Machine-learning estimates, not calculations

According to estimated HSE06, the Mg_Hf-P_Hf complex in monoclinic HfO2 in P21/c has a binding energy of the neutral pair of 3.58 eV. At the ML-predicted HSE06 level, the As_N-Be_Al complex in wurtzite AlN shows a binding energy (positive if they attract) (As_N(+3) + Be_Al(0) + h⁺ → As_N–Be_Al(+4)) of 3.08 eV. According to ML-estimated HSE06, one P atom in place of a host Ge atom in the first coordination shell of interstitial Ni in alpha-quartz GeO2 in P3121 has a binding energy, neutral complex from neutral partners of 0.27 eV. According to ML-estimated HSE06, the nearest-neighbour pair of a single Ni atom replacing Si and a vacancy on the C sublattice in 4H-SiC has a binding energy of the neutral pair of 3.79 eV. At the ML-predicted HSE06 level, Ga on O's site next to Na on Al's site in α-Al2O3 shows a binding energy (positive if they attract) (between neutral defects) of 6.55 eV. According to ML-HSE06, the N_i defect directly beside a single Ag atom replacing W in 2H-WS2 in P63/mmc has a complex binding energy, Ag_W(-1) + N_i(0) → Ag_W–N_i(-1) of 1.16 eV. According to ML-predicted hybrid DFT (HSE06), F on O's site next to interstitial vanadium (V, which isn't a vacancy) in alpha-quartz SiO2 in P3221 has a binding energy for F$_{O}^{+}$ + vanadium$_{i}^{2+}$ -> (F$_{O}$-vanadium$_{i}$)$^{3+}$ (positive if bound) of -1.59 eV. At the estimated HSE06 level, Be on Si's site next to Zr on Si's site in β-Si3N4 shows a E_B (neutral) of 0.7 eV. At the surrogate HSE06 level, the Mo_Zr-Be_i complex in monoclinic ZrO2 shows a neutral binding energy of 0.49 eV. At the ML-estimated HSE06 level, one Cr atom in an interstitial position directly beside a single Ca vacancy in cubic CaF2 shows a neutral-state association energy of 10.35 eV. At the estimated HSE06 level, one O atom in place of a host Si atom adjacent to one Mn atom in an interstitial position in silicon shows a fixed-charge binding energy for O_Si(-1) + Mn_i(0) → O_Si–Mn_i(-1) of 2.14 eV. At the estimated HSE06 level, Li replacing a Zn atom next to Si on the Se site in zinc-blende ZnSe in F-43m shows a complex binding energy for total charge +3 of 1.42 eV. At the estimated HSE level, Li on Zn's site next to interstitial vanadium (V, which isn't a vacancy) in wurtzite ZnO in P63mc shows an Eb (Li(Zn)[-] + vanadiumᵢ[+] -> (Li(Zn)-vanadiumᵢ)[0], positive if bound) of 1.07 eV. At the ML-estimated HSE06 level, a nearest-neighbor pair of Te in place of one O atom and Cu at a Mg site in rock-salt MgO shows a E_B (neutral) of 1.16 eV. According to surrogate HSE06, N on P's site next to interstitial Cu in zinc-blende InP in F-43m has an energy lowering upon pairing, N_P(0) + Cu_i(+1) → N_P–Cu_i(+1) of 0.12 eV. According to ML-predicted HSE06, F substituting for O as a nearest neighbour of Cr at an interstitial site in tetragonal SnO has a fixed-charge binding energy for F_O(+1) + Cr_i(+1) → F_O–Cr_i(+2) of -0.15 eV. At the surrogate HSE06 level, a single P atom replacing Ga and the In-on-Ga substitution side by side in wurtzite GaN in P63mc shows a pair binding energy at total charge 0 of 0.26 eV. At the ML-predicted HSE06 hybrid DFT level, a complex of an interstitial Co atom and an interstitial vanadium atom in monoclinic Ga$_{2}$O$_{3}$ shows a pair binding energy for Co$_{\mathrm{i}}^{+1}$ + vanadium$_{\mathrm{i}}^{+1}$ → (Co$_{\mathrm{i}}$–vanadium$_{\mathrm{i}}$)$^{+2}$ (positive means attraction) of -0.04 eV. According to ML-predicted HSE06, the Sn-on-In substitution with As on the O sublattice as its nearest neighbour in crystalline InGaZnO4, with Ga and Zn ordered in rows has a complex binding energy with E_F at mid-gap of -0.19 eV. At the ML-estimated HSE06 level, Ge on W's site next to Ti on W's site in 2H-WSe2 in P63/mmc shows an energy lowering upon pairing, Ge_W(0) + Ti_W(-1) → Ge_W–Ti_W(-1) of 0.07 eV. At the ML-predicted HSE06 level, the Ga_Ge-Te_Ge pair in germanium shows a pair binding energy for a Fermi level at mid-gap of 0.83 eV. At the ML-predicted HSE06 level, Fe on Ti's site next to Mg on Sr's site in tetragonal SrTiO3 shows an equilibrium binding energy at the conduction band's bottom of -0.01 eV. According to ML-predicted HSE06, B at an Y site next to a Ge_Y substitution in cubic Y2O3 has an energy gain upon B_Y(-1) + Ge_Y(-1) → B_Y–Ge_Y(-2) of 0.86 eV. At the ML-predicted HSE06 level, a single Na interstitial directly beside Ge on the In sublattice in bixbyite In2O3 in Ia-3 shows a complex binding energy with E_F at mid-gap of -0.17 eV. At the ML-estimated HSE06 level, F on S's site next to interstitial Cr in 2H-MoS2 in P63/mmc shows a binding energy (positive if they attract) (between neutral defects) of 1.07 eV. At the estimated HSE06 level, a single Ge atom replacing Ti paired with a single Ta atom replacing Ti at nearest-neighbour distance in rutile TiO2 shows a binding energy (positive if they attract) (between neutral defects) of -0.05 eV. At the ML-estimated HSE06 level, Ca on La's site next to Ti on Al's site in rhombohedral LaAlO3 shows a stabilization energy of the pair in Ca_La(-1) + Ti_Al(0) → Ca_La–Ti_Al(-1) of 0.06 eV. At the estimated HSE06 level, the B_Si-Zn_Ge pair in zinc-blende SiGe (an ordered alloy) shows a Fermi-level-dependent binding energy at the conduction band's bottom of -0.92 eV. At the ML-predicted HSE06 level, Al at a site normally held by Cd paired with substitutional Si on the Cd site at nearest-neighbour distance in zinc-blende CdTe in F-43m shows an equilibrium binding energy at mid-gap of -0.41 eV. According to ML-predicted HSE06, substitutional Y on the B site as a nearest neighbour of interstitial N in cubic BN has a pair binding energy for a Fermi level at mid-gap of 0.74 eV. According to ML-HSE06, a complex of substitutional Cu on the Zn site and Y at a site normally held by Zn at nearest-neighbour separation in zinc-blende ZnS in F-43m has a binding energy (positive if they attract) (between neutral defects) of 2.99 eV. At the estimated HSE06 level, the nearest-neighbour configuration of As on the Ga sublattice and Be on the Ga sublattice in zinc-blende GaSb shows a binding energy (positive if they attract) (between neutral defects) of 0.69 eV.